Estimated by a model fitted to DFT

Within estimated r²SCAN+rVV10, a rhombohedral RbNdO2(0001)/cubic ZnS(111)A junction is found to have an ideal work of separation of 0.53 J m-2.
a NaCl-type ThP(100)/B1 MgO(100) junction was studied in estimated r²SCAN+rVV10 (remark: this method failed a lab check: work of separation), where its ideal work of separation equals 0.64 J m-2.
Fm-3m Ir(110) on Pnma Ca2GeO4(010) was studied in estimated r²SCAN+rVV10 (remark: this method failed a lab check: work of separation), where its ideal work of separation equals 1.37 J m-2.
Within estimated r²SCAN+rVV10, Pm-3m Sc3InN(110) on Cmcm CaAg(111) is found to have an ideal work of separation of 1.43 J m-2.
Within estimated r²SCAN+rVV10, a B2 PrCd(100)/orthorhombic VB(111) junction is found to have an ideal work of separation of 2.93 J m-2.
Within estimated r²SCAN+rVV10, P4/nmm ZrSiS(001) on Fd-3m YNi2(100) is found to have an ideal work of separation of 2.13 J m-2.
a hexagonal WC(10-10)/monoclinic Al2O3(100) junction was studied in estimated r²SCAN+rVV10 (remark: this method failed a lab check: work of separation), where its ideal work of separation equals 0.96 J m-2.
Within estimated r²SCAN+rVV10, a monoclinic Ir4Si5(001)/InSe(0001) (P6_3/mmc) junction (remark: this method failed a lab check: work of separation) is found to have an ideal work of separation of 0.72 J m-2.
an antifluorite Ir2P(100)/zircon-type NbBO4(110) junction was studied in estimated r²SCAN+rVV10 (remark: this method failed a lab check: work of separation), where its ideal work of separation equals 1.66 J m-2.
an A15 W(110)/cubic VH2(111) junction was studied in estimated r²SCAN+rVV10, where its ideal work of separation equals 4.04 J m-2.
Within estimated r²SCAN+rVV10, a hexagonal Y5Ge3(0001)/hexagonal NbSi2(0001) junction is found to have an ideal work of separation of 2.68 J m-2.
an orthorhombic Cu3Ge(001)/orthorhombic ZrPtGe(100) junction was studied in estimated r²SCAN+rVV10, where its ideal work of separation equals 3.54 J m-2.